Estimates, from a fitted model

Columns: ML-estimated enthalpy of formation ΔH_f [eV/atom]; ML-estimated thermal conductivity k [W/(m K)]; ML-estimated mean atomic volume [Å³ per atom]; ML-estimated highest zone-centre phonon frequency [cm⁻¹]; ML-estimated bulk modulus [GPa]
Cu2SO3 = -0.92 2.01 12.9 930 51
RhBr = -0.28 6.8 21 250 43.6
RbSr2H3I2 = -1.15 1.31 27 1000 19.8
FeAsO5H3 = -1.31 2.29 10.1 2500 54
PAgSe2O7 = -1.28 1.25 13.5 1100 41.3
Y0.1Zr0.9Fe2 = -0.24 13.0 15.0 330 139
Ca3Sn2H14 = -0.16 2.52 11.6 1700 27.9
Nb0.85Mn0.15C0.969 = -0.61 21.8 11.0 680 283
InRh2 = -0.29 16.6 15.5 220 184
YbTbH6 = -0.59 3.78 9.6 1700 68
LaO2 = -3.27 6.0 15.0 690 146
Y3ErNbClO8 = -3.58 1.42 14.0 830 125
P21/m AgSiNO = -1.31 3.60 13.1 1100 88
Ho3Y5O12 = -3.93 7.1 14.9 620 146
Ca3MoN4 = -1.12 5.2 16.1 940 82
Fm-3m Zr0.78Ce0.22O2 = -3.76 4.21 12.0 720 170
MoSiO4 = -2.51 9.6 10.4 1000 168
Fe4Co2B2O11 = -1.87 6.5 9.6 1100 182
Na17H6Cl3O22 = -1.39 1.70 12.4 2200 34.0
LaNaRb2Cl6 = -2.44 0.79 32 260 18.5
Cl11Hg5K = -0.94 0.374 28 330 17.2
Sc2SiOs2S9 = -1.07 3.05 19.6 550 62
LaSrO3 = -3.24 2.44 16.7 590 97
Fe3O2F4 = -2.21 5.3 11.4 650 101
Sr4Ge2Se9 = -1.42 0.94 28 280 35.2
clinopyroxene CaFe(GeO3)2 = -2.22 3.70 12.1 850 110
Pd4Au3 = -0.07 77 15.7 190 183
Ni2C (Fm-3m, No. 225) = 0.07 27.4 9.2 720 220
Al13Sr16 = -0.23 1.16 33 280 30.6
NbH5 = 0.05 16.0 7.8 2100 41.7
Cs2TcBr6 = -1.35 0.56 34 240 12.9
TlIF2 = -1.39 0.66 23 360 22.4